formula  space group  functional  effective mass of electrons [m₀]
Ta3Eu2SmO12  Fmmm  ML-r2SCAN  19
Al2SeS2  I4_1md  ML-r²SCAN+rVV10  0.5
Co2FrNaF8  Cmmm  ML-r²SCAN+U  30
AgTaO7Se2  Cmcm  ML-r²SCAN+rVV10  1.3
NbCsGeO4  P6_3  ML-r2SCAN  3
CaLaThB3N6  P-1  ML-r²SCAN+rVV10  1.6
VCo(PO4)2  P21  ML-r²SCAN+U  10
NbCrO5  P2_1/c  ML-r²SCAN+U  2.7
Bi6ZnO16S2  C2  ML-r2SCAN  0.7
PbSnB2O6  R-3  ML-r2SCAN  0.8
HfBeO3  P4mm  ML-r2SCAN  0.6
Tl3NaSb2Br10  C222_1  ML-r²SCAN+rVV10  0.6
(NH4)2CO3·H2O  Pnma  ML-r²SCAN+rVV10  0.7
C10H9ClN4OS  P2_1/m  ML-r²SCAN+rVV10  6
PbCdCoO4  Imma  ML-r²SCAN+U  0.24
ordered Sr0.5Ca0.5LiSiAgS4  Pmn2_1  ML-r2SCAN  0.5
Gd2Pd2O5  P42/m  ML-r2SCAN  1.4
VInPbCl6  P312  ML-r²SCAN+U+rVV10  5
Ga3Lu2Gd3O12  R-3m  ML-r2SCAN  0.4
SnTl3O4F  P-43m  ML-r2SCAN  0.7
Ni3SiO5  R-3m  ML-r²SCAN+U  5
W14O41(O2)  P-1  ML-r2SCAN  0.6
CsHf3O19P5  P3m1  ML-r2SCAN  2.7
Cd2BaTe2Se  Cmc21  ML-r²SCAN+rVV10  0.20
Li6GeN4  P4_2/nmc  ML-r2SCAN  0.8
AuFe6InMg2Se13  C2  ML-r²SCAN+rVV10  3
NbScRa2O6  Fm-3m  ML-r2SCAN  0.8
AlSnAsO4  P21/m  ML-r²SCAN+rVV10  0.7
CH4CO3  P-42_1m  ML-r²SCAN+rVV10  4
Cs6Li2CaBe3O8  R-3m  ML-HSE06 with spin-orbit coupling where it matters, over all directions  0.5
HfUO5  C2/c  ML-r2SCAN  25
Ce4H2Se3SF2  P-1  ML-r2SCAN  5